Estimated by a model fitted to DFT

ML-estimated hybrid DFT (HSE06) run on wurtzite GaN [P63mc, hexagonal], Sn–Cl defect pair (Sn_{Ga}–Cl_{N}) finished: E_b ((Cl_{N}-Sn_{Ga}) (q = +3) from Cl_{N} (q = +2) + Sn_{Ga} (q = +1), energy released on pairing) = -1.42 eV
ML-predicted hybrid DFT (HSE06) run on monoclinic HfO2 [P21/c, monoclinic], N–Al defect pair (N_{i}–Al_{Hf}) finished: E_b ((Al_{Hf}-N_{i}) (q = +1) from Al_{Hf} (q = -1) + N_{i} (q = +2), energy released on pairing) = 1.98 eV